# Machine-learning estimates

ML-r2SCAN gives scandium in molybdenum at 600 K a segregation free energy at grain boundaries (ΔF_seg) of -0.52 eV.

ML-r2SCAN gives trigonal CaCd(SO4)2 (space group P-3, #147) an average electron effective mass of 0.63 m_0.

an ML model of the study of a defect (r2SCAN, against HSE06's band edges) gives Co on Fe's site in FeTe2 (space group Pnnm) (remark: further charges may be stable) a defect formation energy at mid-gap under the most favorable growth conditions of 0.15 eV.

ML-PBEsol gives the (22-1) surface of triclinic VTi5N4 (space group P-1, #2) an E_vac − EF of 3.44 eV.

ML-r2SCAN+rVV10 predicts that Pm-3m BaZrO3(100) on Pnma SrCO3(101) (remark: this method failed a lab check) has a work of separation of 1.04 J/m².

ML-r2SCAN gives orthorhombic Mg2In4Ga2Cu4O9 (space group C222, #21) a G-modulus of 45.3 GPa.

ML-r2SCANh predicts that Re3CuOs (space group P21/m) has a formation energy per atom of 0.07 eV per atom.

ML-r2SCAN with HSE06's shift predicts that amorphous Ge32As22Se46 (remark: a learned potential made the glass; this method failed a lab check) has an estimated Tauc band gap of 1.13 eV.

ML-r2SCAN gives amorphous Si90Mg10 oxynitride with 19% N (remark: a learned potential made the glass) an estimated electronic gap counting tail states of 3.89 eV.

ML-r2SCAN gives a-SiO2/a-HfO2 (Pm oxide layer) (remark: a learned potential made the glass; this method failed a lab check; the HfO2 is largely crystalline) a change in threshold voltage of -0.546 V.

ML-r2SCAN predicts that C16H16BrNO (space group P21) has a static dielectric constant ε0 of 3.81.

ML-r2SCAN gives LaAl on amorphous HfO2 (remark: a learned potential made the glass; this method failed a lab check) a Φm,eff of 3.29 eV.